Machine-learning estimates, not calculations

{"compound": "4H-SiC", "space_group": "P63mc", "system": "F on Si's site next to Si on C's site", "method": "ML-HSE", "remark": "shallow levels aren't counted", "trap level Et − Ev (1-/2-) [eV]": 3.03}
{"compound": "zinc-blende BN", "system": "substitutional carbon impurity at the nitrogen site next to a nickel interstitial (C_N–Ni_i)", "method": "ML-HSE", "remark": "shallow levels aren't counted", "trap depth Ec − Et (1+/0) [eV]": 3.9}
{"compound": "rhombohedral perovskite AlLaO3", "system": "substitutional fluorine impurity at the oxygen site next to a substitutional antimony impurity at the lanthanum site (F_O–Sb_La)", "method": "estimated HSE", "binding energy of the complex (F_O (q = +1) + Sb_La (q = 0) ⇌ (F_O–Sb_La) (q = +1), energy released on pairing) [eV]": 0.2}
{"compound": "wurtzite AlN", "space_group": "#186", "system": "substitutional niobium impurity at the aluminum site next to a cobalt interstitial (Nb_Al–Co_i)", "method": "ML-estimated HSE", "remark": "shallow levels aren't counted", "trap level Et − Ev (4+/3+) [eV]": 0.88}
{"compound": "Si2N2O", "space_group": "#36", "system": "fluorine interstitial next to a sodium interstitial (F_i–Na_i)", "method": "ML-estimated HSE", "binding energy of the complex (Fermi energy at mid-gap, energy released on pairing) [eV]": 1.4}
{"compound": "ordered Hf0.5Zr0.5O2", "space_group": "#7", "system": "substitutional lutetium impurity at the zirconium site next to a substitutional magnesium impurity at the hafnium site (Lu_Zr–Mg_Hf), chemically ordered alloy", "method": "ML-HSE", "binding energy of the complex (Lu_Zr (q = -1) + Mg_Hf (q = -2) ⇌ (Lu_Zr–Mg_Hf) (q = -3), energy released on pairing) [eV]": -0.25}
{"compound": "zinc-blende InP", "space_group": "F-43m", "system": "F on P's site next to Sc on In's site", "method": "ML-estimated HSE", "binding energy of the complex (F_P (q = +1) + Sc_In (q = 0) ⇌ (F_P–Sc_In) (q = +1), energy released on pairing) [eV]": 0.43}
{"compound": "HfSiO4", "space_group": "I41/amd", "system": "F on O's site next to interstitial Fe", "method": "estimated HSE", "binding energy of the complex (F_O (q = +1) + Fe_i (q = +2) ⇌ (F_O–Fe_i) (q = +3), energy released on pairing) [eV]": -0.76}
{"compound": "zinc-blende AlAs", "space_group": "F-43m", "system": "K on Al's site next to interstitial N", "method": "estimated HSE", "binding energy of the complex (K_Al (q = -1) + N_i (q = 0) ⇌ (K_Al–N_i) (q = -1), energy released on pairing) [eV]": 0.87}
{"compound": "hexagonal La2O3", "space_group": "P-3m1", "system": "C on O's site next to Ca on La's site", "method": "surrogate HSE", "remark": "shallow levels aren't counted", "trap level Et − Ev (5+/3+) [eV]": 2.67}
{"compound": "HfO2", "space_group": "Pca21", "system": "Ru migration by the interstitial mechanism, polar orthorhombic, charge +1", "method": "ML-r²SCAN", "migration barrier [eV]": 2.39}
{"compound": "rutile SnO2", "space_group": "P42/mnm", "system": "Al on Sn's site next to Sr on Sn's site", "method": "estimated HSE", "binding energy of the complex (neutral pair from neutral constituents, energy released on pairing) [eV]": 1.32}
{"compound": "β-Ga2O3", "space_group": "C2/m", "system": "S on O's site next to interstitial Fe", "method": "estimated HSE", "remark": "shallow levels aren't counted", "trap level Et − Ev (6+/4+) [eV]": 0.71}
{"compound": "GaN", "space_group": "P63mc", "system": "Ta migration by the interstitial mechanism, wurtzite, charge +5", "method": "ML-estimated HSE", "migration barrier [eV]": 1.93}
{"compound": "alpha-Ge", "system": "substitutional gallium impurity next to a manganese interstitial (Ga_Ge–Mn_i)", "method": "estimated HSE", "binding energy of the complex (Fermi energy at the valence band edge, energy released on pairing) [eV]": 0.83}
{"compound": "zinc-blende SiGe", "space_group": "F-43m", "system": "Sc on Ge's site next to Sn on Ge's site, an ordered alloy", "method": "ML-HSE", "binding energy of the complex (neutral pair from neutral constituents, energy released on pairing) [eV]": 0.01}
{"compound": "diamond cubic Si", "system": "hydrogen interstitial next to a sodium interstitial (H_i–Na_i)", "method": "estimated HSE", "binding energy of the complex (Fermi energy at the conduction band edge, energy released on pairing) [eV]": 1}
{"compound": "zinc-blende ZnTe", "system": "vacancy-assisted diffusion of substitutional bromine on tellurium sites, singly positive", "method": "ML-predicted r²SCAN", "migration barrier [eV]": 1.9}
{"compound": "low quartz (SiO2)", "system": "silicon vacancy defect next to a copper interstitial (Vac_Si–Cu_i)", "method": "surrogate HSE", "remark": "shallow levels aren't counted", "trap level Et − Ev (0/1-) [eV]": 3.44}
{"compound": "B1 MgO", "system": "substitutional phosphorus impurity at the magnesium site next to a cobalt interstitial (P_Mg–Co_i)", "method": "estimated HSE", "remark": "shallow levels aren't counted", "trap level Et − Ev (1+/0) [eV]": 4.45}
{"compound": "2H-WSe2", "space_group": "P63/mmc", "system": "Si on W's site next to interstitial Li", "method": "surrogate HSE", "remark": "shallow levels aren't counted", "trap level Et − Ev (1+/0) [eV]": 0}
{"compound": "corundum Al2O3", "system": "vacancy-assisted diffusion of substitutional rhenium on aluminum sites, doubly negative", "method": "surrogate r²SCAN", "migration barrier [eV]": 2.89}
{"compound": "m-ZrO2", "system": "substitutional aluminum impurity at the zirconium site next to a substitutional silicon impurity at the zirconium site (Al_Zr–Si_Zr)", "method": "estimated HSE", "remark": "shallow levels aren't counted", "trap depth Ec − Et (2+/1+) [eV]": 4.78}
{"compound": "ZnGaInO4", "space_group": "#10", "system": "substitutional phosphorus impurity at the oxygen site next to a gallium vacancy defect (P_O–Vac_Ga), chemically ordered alloy", "method": "ML-predicted HSE", "remark": "shallow levels aren't counted", "trap level Et − Ev (0/2-) [eV]": 2.84}
{"compound": "zinc-blende GaAs", "space_group": "#216", "system": "arsenic-on-gallium antisite defect next to a chlorine interstitial (As_Ga–Cl_i)", "method": "ML-HSE", "binding energy of the complex (As_Ga (q = +1) + Cl_i (q = 0) ⇌ (As_Ga–Cl_i) (q = +1), energy released on pairing) [eV]": 1.08}
{"compound": "2H-MoS2", "space_group": "P63/mmc", "system": "Be on Mo's site next to Si on S's site", "method": "ML-estimated HSE", "binding energy of the complex (Be_Mo (q = -2) + Si_S (q = 0) ⇌ (Be_Mo–Si_S) (q = -2), energy released on pairing) [eV]": 0.88}
{"compound": "zinc-blende ZnSe", "system": "substitutional copper impurity at the zinc site next to a zinc vacancy defect (Cu_Zn–Vac_Zn)", "method": "ML-HSE", "binding energy of the complex (neutral pair from neutral constituents, energy released on pairing) [eV]": 0.47}
{"compound": "wurtzite ZnO", "system": "iron interstitial migration, triply positive", "method": "ML-r²SCAN", "migration barrier [eV]": 0.85}
{"compound": "GaSb", "space_group": "F-43m", "system": "Pt migration by the interstitial mechanism, zinc-blende, charge +2", "method": "surrogate r²SCAN", "migration barrier [eV]": 0.69}
{"compound": "cubic Y2O3", "space_group": "Ia-3", "system": "C on Y's site next to Ca on Y's site", "method": "surrogate HSE", "binding energy of the complex (neutral pair from neutral constituents, energy released on pairing) [eV]": 4.55}
{"compound": "hexagonal GeO2", "system": "substitutional carbon impurity at the oxygen site next to a substitutional lanthanum impurity at the germanium site (C_O–La_Ge)", "method": "ML-HSE", "binding energy of the complex (C_O (q = +2) + La_Ge (q = +1) ⇌ (C_O–La_Ge) (q = +3), energy released on pairing) [eV]": 3.85}
{"compound": "orthorhombic YF3", "system": "vacancy-assisted diffusion of substitutional iodine on fluorine sites, triply positive", "method": "surrogate r²SCAN", "migration barrier [eV]": 1.55}